TiCs₈As₄ in Cm, at 300 kelvin by ML-r2SCAN -> thermal diffusivity α (lattice only) 0.36 mm²/s
Sr3InP3 in Pnma, at 300 K by ML-r2SCAN -> thermal diffusivity α (lattice only) 1.5 mm²/s
MnMg₂O₄ in P4₁22, at 300 kelvin by ML-r2SCAN+U -> thermal diffusivity α (lattice only) 9 mm²/s
Lu₃ONSe₂ in C2/m, at 300 kelvin by ML-r2SCAN -> thermal diffusivity α (lattice only) 2.5 mm²/s
CdAu2F8 in P21/c, at 300 K by ML-r2SCAN -> thermal diffusivity α (lattice only) 0.5 mm²/s
MnCa₂Se₃ in Immm, at 300 kelvin by ML-r2SCAN+rVV10 -> thermal diffusivity α (lattice only) 2.1 mm²/s
Sn₂CdBaO₆ in C2/c, at 300 kelvin by ML-r2SCAN+U -> thermal diffusivity α (lattice only) 1.3 mm²/s
MnCdFr₂Cl₆ in P4/nmm, at 300 kelvin by ML-r2SCAN+U+rVV10 -> thermal diffusivity α (lattice only) 0.5 mm²/s
Y2TmAs3O9 in Pmm2, at 300 K by ML-r2SCAN -> thermal diffusivity α (lattice only) 1.5 mm²/s
IrSrCl₆ in C2/c, at 300 kelvin by ML-r2SCAN+rVV10 -> thermal diffusivity α (lattice only) 0.5 mm²/s
RbNaNiP2 in Cmcm, at 300 K by ML-r2SCAN -> thermal diffusivity α (lattice only) 1.0 mm²/s
Mg₂BO₃Cl in Pnma, at 300 kelvin by ML-r2SCAN -> thermal diffusivity α (lattice only) 2.5 mm²/s